A fitted model's guesses for known or invented materials:

CsRh4Ir3 (P4/mmm), (001) surface | ML-r2SCAN+rVV10 | surface energy γ: 0.36 J m-2
Ir5Sn3 (Pbam), (041) surface | ML-r2SCAN | surface energy γ: 1.37 J m-2
(11-1) F9NaSe2 surface (P-1) | ML-r2SCAN+rVV10 | surface energy γ: 0.22 J m-2
CaAu4In6 (P-6m2), (11-20) surface | ML-r2SCAN | surface energy γ: 0.66 J m-2